# Surrogate-model predictions for known or invented materials (not first-principles results)

crystal  symmetry  case  functional  remark  acceptor ionization energy (0/-1) [eV]
Pb₃Bi₂Te₆  C2/m, No. 12  tin replacing bismuth (Sn_Bi)  ML-r2SCAN with HSE06 band edges  further charges may be stable  0.04
C-type Lu₂O₃  -  missing oxygen atom (v_O)  ML-r2SCAN with HSE06 band edges  further charges may be stable  5.43
MgSn2O5  Cmcm  Fe on Mg's site  ML-r2SCAN with HSE06 band edges  further charges may be stable  4.13
AgBiSe2  R-3m  Ag vacancy  ML-DFT-HSE06  further charges may be stable  0.00
ordered Mg₀.₅Zn₀.₅S  P-4m2, No. 115  lithium replacing zinc (Li_Zn)  ML-r2SCAN with HSE06 band edges  further charges may be stable  0.78
ordered Mg₀.₅Cd₀.₅Te  Cm, No. 8  chromium replacing magnesium (Cr_Mg)  ML-DFT-HSE06  further charges may be stable  1.62
SrBi₂O₆  P-31m, No. 162  missing oxygen atom (v_O)  ML-DD-RSH-CAM  further charges may be stable  3.68
Ba₃Ga₄O₉  R-3m, No. 166  potassium replacing barium (K_Ba)  ML-DD-RSH-CAM  further charges may be stable  1.85
CaAg₂SiSe₄  I222, No. 23  interstitial hydrogen (Hᵢ)  ML-DFT-HSE06  further charges may be stable  0.00
BaGa4O7  Pmn21  K on Ba's site  ML-DD-RSH-CAM  further charges may be stable  2.27
CuGaO₂  R-3m, No. 166  oxygen self-interstitial (Oᵢ)  ML-DFT-HSE06  further charges may be stable  1.65
ordered In₀.₂Al₀.₈Sb  Imm2, No. 44  silicon replacing antimony (Si_Sb)  ML-DFT-HSE06  further charges may be stable  0.05
Tb₃CuSnS₇  P6₃, No. 173  boron replacing tin (B_Sn)  ML-DFT-HSE06  further charges may be stable; 4f levels left out  0.35
SrCaZnP₂  Cmc2₁, No. 36  lithium replacing zinc (Li_Zn)  ML-DFT-HSE06  further charges may be stable  0.01
paralstonite BaCa(CO₃)₂  -  nitrogen replacing oxygen (N_O)  ML-r2SCAN with HSE06 band edges  further charges may be stable  2.80
Li₄TiO₄  Cmcm, No. 63  fluorine replacing oxygen (F_O)  ML-DFT-HSE06  further charges may be stable  5.83
AlSiSnS₄  Fddd, No. 70  missing sulfur atom (v_S)  ML-r2SCAN+rVV10 with HSE06 band edges  further charges may be stable  1.43
C₇H₆BrN₃O  P-1, No. 2  chromium replacing nitrogen (Cr_N)  ML-r2SCAN with HSE06 band edges  further charges may be stable  2.80
YBiSe₃  P2₁/m, No. 11  tantalum replacing yttrium (Ta_Y)  ML-r2SCAN+rVV10 with HSE06 band edges  further charges may be stable  1.76
PdGeO₄  C2/m, No. 12  aluminum replacing germanium (Al_Ge)  ML-DFT-HSE06  further charges may be stable  0.94
SnNaSeF  P4/nmm, No. 129  missing selenium atom (v_Se)  ML-DFT-HSE06  further charges may be stable  1.13
CdSiAsP  I2₁2₁2₁, No. 24  missing arsenic atom (v_As)  ML-r2SCAN with HSE06 band edges  further charges may be stable  0.73
SrBi2O4  C2/m  interstitial O  ML-DFT-HSE06  further charges may be stable  1.84
YAuO₂  R-3m, No. 166  carbon replacing oxygen (C_O)  ML-DFT-HSE06  further charges may be stable  2.13